Crystal & Symmetry & System & Theory & Remark & Result \\
\hline
interface of CdSe with Ga$_{0.375}$In$_{0.625}$As on a (110) InAs substrate & - & - & ML-HSE06 + spin-orbit coupling & this method failed a lab check & conduction-band edge of In$_{0.625}$Ga$_{0.375}$As above that of CdSe -0.36 eV \\
tetragonal Ba1 Li2 O7 Ta2 & I4/mmm & - & ML-HSE06 & - & estimated E$_{g}$ 3.62 eV \\
LaPt$_{2}$–ZnO(000-1) interface & - & - & ML-r2SCAN with HSE06 band edges & this method failed a lab check & electron Schottky barrier 0.05 eV \\
tetragonal ordered Zn$_{0.5}$Cd$_{0.5}$SiP$_{2}$ & I-4 & C substitutional on Si & ML-HSE06 & further charges may be stable & (0/1-) defect level above the top of the valence band 1.74 eV \\
trigonal Ca1 Co1 F6 Mg1 & P-31c & - & ML-r2SCAN+U & without LO-TO splitting & highest optical phonon frequency at Γ 514 cm^-1 \\
Cd2TeS & I-42d & - & ML-HSE06 & without LO-TO splitting & highest optical phonon frequency at Γ 275 cm^-1 \\
cubic Be1 S2 & Pa-3 & (100) surface & ML-r2SCAN+rVV10 & - & ionization potential (IP) 5.68 eV \\
orthorhombic S2 Si1 Zn2 & Pmn2$_{1}$ & - & ML-HSE06 & - & estimated E$_{g}$ 1.73 eV \\
P63/mmc Er(0001) on P63/mmc PbSe(0001) & - & - & ML-r2SCAN+rVV10 with HSE06 band edges & this method failed a lab check; 4f levels left out & electron Schottky barrier -0.15 eV \\
Er2CoB6 & P4/mbm & - & ML-r2SCAN & - & formation energy per atom -0.69 eV/atom \\
Rb4ZnBeSn2Te8 & Cc & temperature: 300 & ML-r2SCAN & - & isotropic average of the lattice thermal conductivity tensor at 300 K without isotopic disorder (phonon Boltzmann equation, r2SCAN meta-GGA) 0.296 W/m·K \\
Pt(001) in contact with valentinite-type Sb$_{2}$O$_{3}$(100) & - & - & ML-r2SCAN+rVV10 with HSE06 band edges & - & electron Schottky barrier 1.75 eV \\
monoclinic C1 Hf4 Te5 & C2/m & (20-1) surface & ML-r2SCAN & - & surface energy γ 0.21 J/m^2 \\
interface of Ge$_{0.375}$Si$_{0.625}$ with Ge$_{0.03125}$Si$_{0.96875}$ on a (001) Si$_{0.5}$Ge$_{0.5}$ substrate & - & - & ML-HSE06 + spin-orbit coupling & this method failed a lab check & conduction-band edge of Si$_{0.96875}$Ge$_{0.03125}$ above that of Si$_{0.625}$Ge$_{0.375}$ -0.31 eV \\
Pm-3m YZn(110) on P42/mnm SnO2(110), fit 3 & - & - & ML-r2SCAN+rVV10 & this method failed a lab check & work of separation 3.11 J/m^2 \\
tetragonal Cs1 Nb2 O12 Sr3 Zr2 & P-4m2 & - & ML-r2SCAN, from the Fermi surface & - & ⟨ω$_{p}$⟩ 2.52 eV \\
cubic Cr3 Ga1 & Fm-3m & - & ML-r2SCAN & - & estimated E$_{g}$ 0.00 eV \\
Zr$_{2}$Ni–Ge(110) interface & - & - & ML-r2SCAN with HSE06 band edges & this method failed a lab check & electron Schottky barrier 0.55 eV \\
TaW2Be9 & R-3m & (01-12) surface & ML-r2SCAN & - & surface energy γ 3.07 J/m^2 \\
ScPd$_{3}$–ZnO(10-10) interface & - & - & ML-r2SCAN with HSE06 band edges & this method failed a lab check & electron Schottky barrier -0.26 eV \\
orthorhombic Al4 O9 Zn3 & Cmm2 & - & ML-r2SCAN & - & r2SCAN electronic dielectric constant 3.11 \\
monoclinic Al2 Ge1 O5 Pb4 V2 & C2/m & - & ML-r2SCAN & - & bulk elastic modulus 61 GPa \\
WRuSe4 in bilayer form & - & - & ML-r2SCAN+rVV10 & this method failed a lab check & work of separation 0.350 J/m^2 \\
tetragonal Ag2 B1 In1 Se4 & I-4 & - & ML-GW (G0W0@r2SCAN) & - & estimated E$_{g}$ 1.56 eV \\